Surrogate-model predictions

Q: What does surrogate r2SCAN+rVV10 give for fluorite-type DyH₂(111)/cubic YMg(110)?
A: The work of separation (WoS) is 1.5 J/m².

Q: What does surrogate r2SCAN+rVV10 give for SiO₂(001) [I4̄2d]/tetragonal K₂PdCl₄(001)?
A: The work of separation (WoS) is 0.7 J/m².

Task: estimate the surrogate r2SCAN+rVV10 result for cubic Fe(110)/trigonal Pr₂O₂S(0001) (remark: this method failed a lab check: work of separation).
Answer: work of separation (WoS) 1.5 J/m²

Q: What does surrogate r2SCAN+rVV10 give for Pm-3m ScPt3(110) on P2/c YTaO4(001) (remark: this method failed a lab check: work of separation)?
A: The work of separation (WoS) is 1.7 J/m².